These calculated values have been blurred a little, so none is exact.

System: helium hopping between interstitial positions in cubic Ge (Fd-3m, diamond-cubic, charge state 0); functional: approximate r²SCAN; migration barrier (in all three dimensions): about 0.8 eV.
Approximate r²SCAN predicts the migration barrier (within the (0 0 1) plane) for antimony hopping between interstitial positions in hexagonal SiC (P6<sub>3</sub>mc, 4H, charge state +3) to be about 4.0 eV.
We consider sodium hopping between interstitial positions in tetragonal HfSiO<sub>4</sub> (I4<sub>1</sub>/amd, zircon-type, charge state +1), for which the approximate HSE06 migration barrier (along [0 0 1]) is about 0.11 eV.
Going by approximate r²SCAN, the migration barrier (within the (0 0 1) plane) for lithium hopping between interstitial positions in rhombohedral Al<sub>2</sub>O<sub>3</sub> (R-3c, corundum, charge state +1) should be 2.6 eV.
Going by approximate HSE06, the migration barrier (along [0 1 0]) for the germanium–vacancy pair moving on the aluminum sublattice in monoclinic Al<sub>2</sub>O<sub>3</sub> (C2/m, θ-phase, charge state -2) should be about 2.96 eV.
Density functional theory with approximate HSE06 puts the migration barrier (along [0 0 1]) for tantalum hopping between interstitial positions in monoclinic HfZrO<sub>4</sub> (Pc, ordered ferroelectric, charge state +2, unpaired electrons: 1) at 2.0 eV.
Modelling beryllium hopping between interstitial positions in cubic BAs (F-43m, zinc-blende, charge state +2) with approximate r²SCAN, one finds that the migration barrier (in all three dimensions) is 0.9 eV.
In this work, the migration barrier (along [1 1 0]) for La migration by the interstitial mechanism in HfO2 (P21/c, monoclinic, charge +3) (remark: In r2SCAN a form with the displaced host atom further from the guest, or the host further rearranged, lies up to 0.1 eV below the lowest compact form) at the approximate r²SCAN level is 1.43 eV.
